# ML estimates for possibly hypothetical materials (not first-principles results)

* Zr₁₆V₇Si₈Mo [P6₃/mmc, #194]: ML-r²SCAN elastic modulus (E) 174 GPa
* bismuth(III) telluride (Bi₂Te₃) [I4₁md, #109]: ML-r2SCAN+rVV10 DOS effective mass m_d* of the conduction band 0.3 m_0
* TiRh₃La₂Te₄ [P4̄m2, #115]: ML-r²SCAN speed of sound (transverse waves) 2.0 km s⁻¹
* SrHo₆Sn₂B₃Pd₃ [P4/mmm, #123]: ML-r²SCAN rms Fermi velocity ⟨v_F²⟩^(1/2) 3.5 ×10⁵ m/s